{"formula": "cesium potassium niobium sulfide (Cs4KNbS8)", "sg": "#9", "xc": "ML-r2SCAN+rVV10 shifted to the HSE06 gap", "predicted onset above band gap [eV]": 0.069}
{"formula": "cesium thallium chloride (CsTl4Cl5)", "sg": "#71", "xc": "ML-HSE06", "predicted least direct gap [eV]": 3.62}
{"formula": "RbTlGeCl6", "sg": "#149", "xc": "ML-r2SCAN+rVV10", "electron density of states mass [m_e]": 1.71}
{"formula": "RaRuOF4", "sg": "Pbcm", "xc": "ML-HSE06", "predicted least direct gap [eV]": 1.97}
{"formula": "AlTaO4", "sg": "Pbcn", "case": "Fe on Al's site", "xc": "ML-r2SCAN, against HSE06's band edges", "defect's deepest level, from the nearer band edge [eV]": 1.58}
{"formula": "Zn(0001) coating on PbO(001) (litharge type)", "xc": "ML-r2SCAN+rVV10", "remark": "this method failed a lab check", "work of adhesion (at most twice the metal's surface energy) [J/m²]": 0.447}
{"formula": "C13H14FNO3S", "sg": "#2", "xc": "ML-r2SCAN+rVV10 shifted to the HSE06 gap", "refractive index at long wavelengths": 1.72}
{"formula": "MnSF6", "sg": "#71", "xc": "ML-r2SCAN+U", "predicted band gap with spin-orbit coupling [eV]": 3.60}
{"formula": "Ba2SnO2Se2", "sg": "#12", "xc": "ML-r²SCAN", "refractive index": 2.27}
{"formula": "Ba2Bi3Sb3Ru2Pt3O28", "sg": "#82", "xc": "ML-r²SCAN", "size of hydrostatic d [pC/N]": 0.07}
{"formula": "Ge4TeSeS6", "sg": "P-3m1", "xc": "ML-r²SCAN", "longitudinal sound speed [km/s]": 3.64}
{"formula": "Sr3Al3Si2", "sg": "Cmcm", "xc": "ML-r²SCAN", "colour CIELAB (L*)": 72.0}